Ce2RuRh4B4 [No. 69], (011) face
functional: ML-r2SCAN
work function: 3.33 eV

CsLaS2 [No. 194]
functional: ML-r2SCAN
high-frequency dielectric constant ε∞ (r2SCAN): 4.50

amorphous S48Ge15Se37
functional: ML-r2SCAN
remark: a learned potential made the glass
εs: 6.08

Pt3Sn(111) on a CaSnO3(001) substrate
functional: ML-r2SCAN+rVV10 with HSE06 band edges
barrier height ΦBn: 1.31 eV

HfMoSi [No. 189]
functional: ML-r2SCAN
ρ(300 K): 64 μΩ-cm

amorphous Si15Ga8Te77
functional: an ML model of a learned potential
mass density (ρ): 4.96 g/cm^3

non-crystalline Ge27S54Te19
functional: ML-r2SCAN+rVV10
remark: a learned potential made the glass
E_form: -0.19 eV atom⁻¹

CaTe3O4 [No. 215], N substitutional on Te, under the most favorable growth conditions for the defect
functional: ML-r2SCAN with HSE06 band edges
remark: further charges may be stable
defect formation energy at mid-gap: 3.00 eV

Ba2MgRuO6 [No. 225]
functional: ML-r2SCAN
bulk modulus K: 132 GPa

Zr2Sc2Ir2PdRu [No. 216]
functional: ML-r2SCAN
intraband plasma frequency: 4.67 eV

BaAg2SnSe4 [No. 23], (010) face
functional: ML-r2SCAN+rVV10
ionization potential: 5.36 eV

junction between Si0.65625Ge0.21875Sn0.125 and Si1−xGex (x = 0.40625), strained to Ge (001)
functional: ML-HSE06+SOC
remark: this method failed a lab check
valence band offset of Si0.65625Ge0.21875Sn0.125 with respect to Si0.59375Ge0.40625: 0.00 eV